{"compound": "barium lutetium fluoride (BaLu2F12)", "space_group": "#6", "method": "ML-r2SCAN and r2SCAN+rVV10", "static dielectric constant": 9.4}
{"compound": "indium yttrium telluride (InYTe3)", "space_group": "#9", "method": "ML-r2SCAN", "static dielectric constant": 13.8}
{"compound": "Li2AcAlS4", "space_group": "I-42m", "method": "ML-r2SCAN+rVV10", "static dielectric constant": 11.9}
{"compound": "Po2 Ra1 Sr1", "space_group": "#166", "method": "ML-r2SCAN and r2SCAN+rVV10", "static dielectric constant": 11.7}
{"compound": "GaGeMoO6", "space_group": "P42nm", "method": "ML-r2SCAN+U and HSE06", "static dielectric constant": 24.5}
{"compound": "ordered Mg0.5Zn0.5Te", "space_group": "#122", "method": "ML-r2SCAN and r2SCAN+rVV10", "static dielectric constant": 8.6}
{"compound": "Ag1 F1 Se1 Sr1", "space_group": "#19", "method": "ML-r2SCAN", "static dielectric constant": 13.0}
{"compound": "lanthanum zinc palladium oxide (La2ZnPd3O10)", "space_group": "#119", "method": "ML-r2SCAN", "static dielectric constant": 17.6}
{"compound": "sodium copper iron fluoride (NaCuFeF6)", "space_group": "#15", "method": "ML-r2SCAN+U and HSE06", "static dielectric constant": 6.41}
{"compound": "Ge1 O8 Te2 Zr1", "space_group": "#67", "method": "ML-r2SCANh", "static dielectric constant": 20.8}
{"compound": "Al3 Co1 F4 O4", "space_group": "#25", "method": "ML-r2SCAN+U+rVV10 and HSE06", "static dielectric constant": 7.4}
{"compound": "yttrium indium bismuth oxide (Y3In2BiO9)", "space_group": "#141", "method": "ML-r2SCAN", "static dielectric constant": 24.8}
{"compound": "Ba4MgAl4In2As8", "space_group": "P21/c", "method": "ML-r2SCAN", "static dielectric constant": 19.1}
{"compound": "Fe1 Mn7 O16 Si4", "space_group": "#2", "method": "ML-r2SCAN+U and HSE06", "static dielectric constant": 11.2}
{"compound": "Hg1 Li1 O4 P1", "space_group": "#113", "method": "ML-r2SCAN", "static dielectric constant": 8.1}
{"compound": "Cl3 Nd3 O6 U1", "space_group": "#176", "method": "ML-r2SCAN", "static dielectric constant": 19.3}
{"compound": "strontium copper oxide (Sr4Cu3O9)", "space_group": "#1", "method": "ML-r2SCAN0", "static dielectric constant": 13.8}
{"compound": "gallium germanium telluride (GaGeTe)", "space_group": "#186", "method": "ML-r2SCAN", "static dielectric constant": 11.4}
{"compound": "Ba1 O6 Sc1 Sr1 Ta1", "space_group": "#82", "method": "ML-r2SCAN", "static dielectric constant": 42.8}
{"compound": "Ba10Hf2Zr3Ti5O30", "space_group": "P-1", "method": "ML-HSE06", "static dielectric constant": 85}
{"compound": "RbTlIn2TeSe3", "space_group": "C2", "method": "ML-r2SCAN", "static dielectric constant": 15.4}
{"compound": "Ca1 Ge24 Hf3 Na10 Si33", "space_group": "#14", "method": "ML-r2SCAN", "static dielectric constant": 19.2}
{"compound": "yttrium copper bromide (Y3CuBr6)", "space_group": "#43", "method": "ML-r2SCAN", "static dielectric constant": 8.9}
{"compound": "Ca4MgWSe6", "space_group": "P21", "method": "ML-r2SCAN and r2SCAN+rVV10", "static dielectric constant": 16.0}
{"compound": "copper tin tungsten selenide (Cu6SnWSe8)", "space_group": "#216", "method": "ML-HSEsol", "static dielectric constant": 8.6}
{"compound": "Sr8Ti5Ge9Pb6O42", "space_group": "I4mm", "method": "ML-r2SCAN", "static dielectric constant": 50.3}
{"compound": "strontium lead selenide (Sr5PbSe6)", "space_group": "#12", "method": "ML-r2SCAN and r2SCAN+rVV10", "static dielectric constant": 17.8}
{"compound": "neodymium oxytungstate (Nd2WO6)", "space_group": "#41", "method": "ML-HSE06", "static dielectric constant": 18.5}
{"compound": "Cl6 Na2 S1", "space_group": "#14", "method": "ML-r2SCAN and r2SCAN+rVV10", "static dielectric constant": 6.9}
{"compound": "strontium lutetium copper selenide (SrLuCuSe3)", "space_group": "#63", "method": "ML-r2SCAN", "static dielectric constant": 15.1}
{"compound": "Ag1 F4 Nb1 O1", "space_group": "#14", "method": "ML-r2SCAN", "static dielectric constant": 9.1}
{"compound": "Li3VO4", "space_group": "Pmn21", "method": "ML-r2SCAN", "static dielectric constant": 6.43}